Calculated results with some random noise added

approximate hybrid DFT (HSE06) run on InGaZnO4 [P2/m], Ga_Zn-N_O pair, an ordered alloy finished: E(+/0) - E_VBM = 1.39 eV
approximate hybrid DFT (HSE06) run on baddeleyite-type HfO2, Si_Hf-Sr_Hf pair (remark: the host may rearrange around Si_Hf–Sr_Hf(+1); a lower state of Si_Hf–Sr_Hf(+1) may be missing; the host may rearrange around Si_Hf–Sr_Hf(0)) finished: E(+/0) - E_VBM = -0.16 eV
approximate hybrid DFT (HSE06) run on α-Al2O3 [R-3c], Ca on Al's site next to interstitial H finished: E(+/0) - E_VBM = 0.57 eV
approximate hybrid DFT (HSE06) run on 4H-SiC, P_C-S_C pair (remark: at or just beyond a band edge in HSE06) finished: acceptor ionization energy (0/−) = 2.82 eV
approximate hybrid DFT (HSE06) run on baddeleyite (ZrO2), N_O-N_O pair (remark: N_O–N_O(+6) may not be converged) finished: E(6+/4+) - E_VBM = 0.69 eV
approximate hybrid DFT (HSE06) run on tungstenite (WS2) [P63/mmc], N_S-N_S pair (remark: N_S–N_S(-1) has its parts in two layers) finished: acceptor ionization energy (0/−) = 0.63 eV
approximate hybrid DFT (HSE06) run on HfZrO4 [Pc], Al_Zr-N_O pair, an ordered alloy finished: E(3+/+) - E_VBM = 1.72 eV
approximate hybrid DFT (HSE06) run on wurtzite GaN [P63mc], In on Ga's site next to interstitial H finished: E(+/−) - E_VBM = 2.95 eV
approximate hybrid DFT (HSE06) run on CaF2 [Fm-3m], O on F's site next to a vacancy of Ca (remark: O_F–v_Ca(+1) can rearrange into a lower defect; the host may rearrange around O_F–v_Ca(+1); O_F–v_Ca can rearrange into a lower defect) finished: E(2+/+) - E_VBM = 0.71 eV
approximate hybrid DFT (HSE06) run on c-In2O3, point defect C_O (remark: at or just beyond a band edge in HSE06) finished: E(2+/−) - E_VBM = 3.1 eV
approximate hybrid DFT (HSE06) run on zinc-blende SiGe [F-43m], P on Si's site next to a vacancy of Si, an ordered alloy (remark: P_Si–v_Si(-1) can rearrange into a lower defect; P_Si–v_Si(-2) can rearrange into a lower defect; P_Si–v_Si can rearrange into a lower defect) finished: E(−/2−) - E_VBM = 0.56 eV
approximate hybrid DFT (HSE06) run on alpha-quartz SiO2 [P3221], B_Si-Mg_Si pair (remark: B_Si–Mg_Si(-3) may not be converged) finished: E(2−/3−) - E_VBM = 5.29 eV
approximate hybrid DFT (HSE06) run on cubic Y2O3 [Ia-3], V_O-V_O pair finished: E(4+/3+) - E_VBM = 2.85 eV
approximate hybrid DFT (HSE06) run on wurtzite ZnO [P63mc], Ag on Zn's site next to interstitial Li finished: E(+/0) - E_VBM = 0.57 eV
approximate hybrid DFT (HSE06) run on ZrSiO4 [I41/amd], P_Si-Y_Zr pair finished: E(0/2−) - E_VBM = 6.1 eV
approximate hybrid DFT (HSE06) run on hafnon (HfSiO4), N_O-H_i pair (remark: N_O–H_i(+6) may not be converged; the host may rearrange around N_O–H_i(+6)) finished: E(6+/2+) - E_VBM = 0.32 eV
approximate hybrid DFT (HSE06) run on AlN, B_Al-Li_Al pair finished: acceptor ionization energy (0/−) = 1.58 eV
approximate hybrid DFT (HSE06) run on diamond cubic Si [Fd-3m], Zn on Si's site next to interstitial F finished: acceptor ionization energy (0/−) = 0.32 eV
approximate hybrid DFT (HSE06) run on beta-Ga2O3, Li_Ga-Li_Ga pair finished: E(−/3−) - E_VBM = 2.11 eV
approximate hybrid DFT (HSE06) run on h-BN [P63/mmc], Mg on B's site next to a vacancy of B (remark: Mg_B–v_B(-3) may not be converged; Mg_B–v_B(-4) may not be converged; Mg_B–v_B can rearrange into a lower defect) finished: E(3−/4−) - E_VBM = 5.23 eV
approximate hybrid DFT (HSE06) run on tetragonal rutile SnO2, Al_Sn-N_O pair (remark: Al_Sn–N_O(+3) has rearranged away from the named sites) finished: E(4+/3+) - E_VBM = 0.89 eV
approximate hybrid DFT (HSE06) run on AlAs, O_As-H_i pair (remark: the host may rearrange around O_As–H_i(-2); at or just beyond a band edge in HSE06) finished: E(0/2−) - E_VBM = 2.03 eV
approximate hybrid DFT (HSE06) run on GaAs, Ga_As-In_Ga pair finished: E(−/2−) - E_VBM = 0.65 eV
approximate hybrid DFT (HSE06) run on rutile (TiO2), Al_Ti-H_i pair (remark: sensitive to the host's soft mode) finished: acceptor ionization energy (0/−) = 2.82 eV
approximate hybrid DFT (HSE06) run on C [Fd-3m], Mg_C-V_C pair finished: E(−/2−) - E_VBM = 3.09 eV
approximate hybrid DFT (HSE06) run on cubic Sc2O3 [Ia-3], Si_Sc-Si_Sc pair finished: E(3+/2+) - E_VBM = 0.71 eV
approximate hybrid DFT (HSE06) run on cuprite Cu2O, H_i-H_i pair finished: E(+/0) - E_VBM = 0.36 eV
approximate hybrid DFT (HSE06) run on beta-Si3N4 [P63/m], Hf_Si-V_N pair finished: E(−/2−) - E_VBM = 5.42 eV
approximate hybrid DFT (HSE06) run on InP, Sn_In-V_In pair (remark: Sn_In–v_In can rearrange into a lower defect) finished: E(−/2−) - E_VBM = 0.93 eV